ML estimates for possibly hypothetical materials (not first-principles results)

With ML-r²SCAN+rVV10, we obtain for Rh(111) on B-ended ZrB2(0001) (aluminium diboride structure) (remark: this method failed a lab check) a work of interfacial separation per unit area of 5.37 J m⁻². Calculations on a film of Cu3Au(111) on Y2Si2O7(110) with ML-r²SCAN+rVV10 (remark: this method failed a lab check) yield a work of interfacial separation per unit area of 0.85 J m⁻². Calculations on a film of K(110) on 4H-type SiC(10−10) with ML-r²SCAN+rVV10 (remark: this method failed a lab check) yield a work of interfacial separation per unit area of 1.20 J m⁻². Calculations on Ca(001) on ZnF2(100) (rutile structure) with ML-r²SCAN+rVV10 (remark: this method failed a lab check) yield a work of interfacial separation per unit area of 2.65 J m⁻². With ML-r²SCAN+rVV10, we obtain for a film of Cu(111) on β-silicon nitride-type Si3N4(0001) (remark: this method failed a lab check) a work of interfacial separation per unit area of 1.70 J m⁻². With ML-r²SCAN+rVV10, we obtain for a film of NiAl(110) on LaGaO3(120) (remark: this method failed a lab check) a work of interfacial separation per unit area of 1.34 J m⁻². Calculations on a film of Os(0001) on CdF2(111) with ML-r²SCAN+rVV10 (remark: this method failed a lab check) yield a work of interfacial separation per unit area of 0.97 J m⁻². With ML-r²SCAN+rVV10, we obtain for Pd(001) on ZnAl2O4(001) (spinel structure) (remark: this method failed a lab check) a work of interfacial separation per unit area of 1.19 J m⁻². With ML-r²SCAN+rVV10, we obtain for a film of Cu3Au(111) on V2O5(001) (remark: this method failed a lab check) a work of interfacial separation per unit area of 0.89 J m⁻². Calculations on a film of CuPd(110) on KBr(110) with ML-r²SCAN+rVV10 (remark: this method failed a lab check) yield a work of interfacial separation per unit area of 0.61 J m⁻². Calculations on a film of Cd(0001) on MgAl2O4(001) with ML-r²SCAN+rVV10 (remark: this method failed a lab check) yield a work of interfacial separation per unit area of 0.47 J m⁻². Calculations on a film of Ir(001) on TaC(001) with ML-r²SCAN+rVV10 (remark: this method failed a lab check) yield a work of interfacial separation per unit area of 4.20 J m⁻². With ML-r²SCAN+rVV10, we obtain for Al(111) on C-ended WC(0001) (tungsten carbide structure) (remark: this method failed a lab check) a work of interfacial separation per unit area of 5.02 J m⁻². Calculations on a film of Pb(001) on LaInO3(100) with ML-r²SCAN+rVV10 (remark: this method failed a lab check) yield a work of interfacial separation per unit area of 0.65 J m⁻². Calculations on Ag(111) on MoC(10−11) (tungsten carbide structure) with ML-r²SCAN+rVV10 (remark: this method failed a lab check) yield a work of interfacial separation per unit area of 2.33 J m⁻². Calculations on a film of Ru(0001) on NaF(001) with ML-r²SCAN+rVV10 (remark: this method failed a lab check) yield a work of interfacial separation per unit area of 0.44 J m⁻².